Properties predicted by machine learning for real and hypothetical materials

ML-DFT-r2SCAN gives SiO2/HfO2 (amorphous, oxide dipole layer with P/Sc = 75/25) (remark: a learned potential made the glass; this method failed a lab check; the HfO2 is largely crystalline) a threshold shift of -0.39 V.
ML-DFT-r2SCAN gives monoclinic Rh4GeAs3(001) surface (Pm) a surface energy of 1.3 J/m2.
ML-r²SCAN with HSE06 band edges predicts that an YGa contact on AlAs(001) (remark: this method failed a lab check) has an electron barrier of 0.5 eV.
ML-r²SCAN on a learned potential's paths gives nitrogen vacancy (V_N) diffusion in triclinic C8H11N5 (P-1) (ion charge: -3, path: the easiest) a migration barrier of 1.1 eV.
ML-DFT-r2SCAN gives monoclinic SrTiV2O8 (C2/m) a hole mass of 2.4 m_e.
ML-r²SCAN+rVV10 predicts that a bilayer of NaSnGaO3F(OH) (remark: this method failed a lab check) has a work of separation of 0.53 J/m².
ML-r²SCAN+rVV10 gives orthorhombic sodium hydrosulfide (NaSH) (Aem2) (remark: without LO-TO splitting) a top optical phonon of 2795 cm-1.
ML-DFT-r2SCAN predicts that rhombohedral N2Pd2C (R-3m) has a shear modulus of 36 GPa.
ML-r²SCAN+rVV10 predicts that a pair of Co_Se and Se_Co antisite defects in triclinic Co2Ge3Se3 (P1) (charge: 0) has an energy to exchange two nearby atoms of 4.2 eV.
ML-r²SCAN+rVV10 with HSE06 band edges gives ZrS2 monolayer supported on Hf(0001) (remark: this method failed a lab check) an electron barrier of 0.6 eV.
ML-r²SCAN+U predicts that orthorhombic Ba2TiMnO5 (Imma) has a predicted band gap of 1.5 eV.
ML-DFT-r2SCAN predicts that a neutral vacancy on the gallium sublattice in orthorhombic GaSi3C3N (C222_1) (at the Ga-rich extreme) has a defect formation energy of 5.5 eV.
an ML model of a learned potential gives amorphous Si56Ti44 oxide a density of 2.8 g/cm³.
ML-DFT-r2SCAN gives NbPtSi on 6H-SiC(0001) an interface energy of 2.0 J/m².
ML-DFT-r2SCAN predicts that a neutral vacancy on the cobalt sublattice in monoclinic Sc4Co2In5 (P2/m) (at the Co-rich extreme) has a defect formation energy of 0.6 eV.
ML-r²SCAN with HSE06 band edges gives a germanium-on-sulfur antisite defect in tetragonal Ga2GeS (I-42d) (in the growth regime where the defect forms most readily) (remark: further charges may be stable) a formation energy with Fermi level in mid gap of 0.8 eV.
ML-r²SCAN, from the Fermi surface gives orthorhombic SrMn2Al3 (Cmcm) a mean plasma frequency of 1.9 eV.
ML-r²SCAN with HSE06's shift predicts that amorphous Zr10.2Hf9.6La9.6Nb4.8O65.9 (remark: a learned potential made the glass; this method failed a lab check) has a predicted Tauc gap of 4.7 eV.
ML-DFT-r2SCAN gives orthorhombic Ba8Sr8Mg3SiNi2 (Imm2) a shear modulus of 8 GPa.
ML-r²SCAN+rVV10 predicts that orthorhombic MoSnS3(001) surface (Pnma) has an ionization energy of 5.1 eV.
ML-r²SCAN+D3 predicts that amorphous tellurium-sulfur (81 at.% Te and 19 at.% S) (remark: a learned potential made the glass) has a formation energy of 0.1 eV/atom.
ML-DFT-r2SCAN predicts that the (100) surface of Co2Tl14S7 (Fmm2) has a surface energy of 0.2 J/m2.
ML-DFT-r2SCAN predicts that Zn on Cd2SeTe(110) has an interface energy of 0.5 J/m².
ML-DFT-HSE06 gives C20H14F4N4O2 (P-1) a predicted band gap of 3.6 eV.